{"compound": "SrY2Bi9As3S22", "space_group": "I-4m2", "method": "ML-r2SCAN+rVV10", "bulk modulus [GPa]": 42.8}
{"compound": "ErZn6CuSnPd6", "space_group": "P3m1", "method": "ML-r²SCAN", "bulk modulus [GPa]": 129}